These notes report only estimates from a machine-learned model of what the named methods would give, not calculations or measurements. Some random noise has been added.

The short answer is that the ML-r2SCAN relaxed work of separation for the W(110)/La2SiO5(-101) (X1 oxyorthosilicate structure) stack with 12.4 atoms/nm² of N between the layers (remark: not checked against measurements) is 1.0 J/m².
Estimated pair stabilization energy (energy saved by combining two neutral defects into a neutral complex) for a defect pair in zircon, ZrSiO4 with one Ta atom in an interstitial position next to a single Al atom replacing Si (ML-HSE06): 6.2 eV.
The ML-r2SCAN+rVV10 number for the relaxed work of separation (impurity left on the energetically preferred surface) of the TiN(001)-on-N-ended Ta2N(-12-11) (ε-Fe2N structure) interface carrying 1/3 ML of C (remark: this method has passed no lab check, and failed one on pairs that react) is 1.4 J/m2.
The association energy (energy released on pairing, with all species neutral) obtained with ML-HSE06 for an interstitial Mn atom and Se at a site normally held by C on neighbouring sites in SiC (F-43m) is 0.7 eV.
Result for an extra Cl atom between lattice sites where VRh meets Si(001) (remark: an idealized interface), ML-r2SCAN level, best-site segregation energy (interface minus semiconductor interior): about -2.8 eV.
Next is LaAlO3(10-10) (rhombohedral perovskite structure) covered first with B impurities at 3.6e14 cm⁻² and then with Mo(110) (remark: this method failed a lab check: a work of adhesion's change between two substrates), where ML-r2SCAN+rVV10 puts the work of separation after relaxation at 1.6 J/m2.
At the ML-r2SCAN level, the segregation energy (dopant energy at the best interface site minus that inside the semiconductor) for an extra Cu atom between lattice sites at the junction of TiPt8 and Si(110) (remark: an idealized interface) is about -1.05 eV.
The entry for the O interstitial where Re meets Si(001) (remark: an idealized interface) records the ML-r2SCAN bulk-to-interface transfer energy (dopant energy at the best interface site minus that in the semiconductor) as about -0.1 eV.
For one Bi atom in place of a host Ga atom in the first coordination shell of a single Te atom replacing N in wurtzite GaN, the pairing energy (isolated neutral defects minus neutral pair, positive if bound) at the ML-HSE06 level of theory is -0.10 eV.
In this work, the segregation energy (dopant energy at the best interface site minus that inside the semiconductor) for a substitutional In atom at the junction of Mo8P5 and Si(111) (remark: an idealized interface) at the ML-r2SCAN level is -1.43 eV.
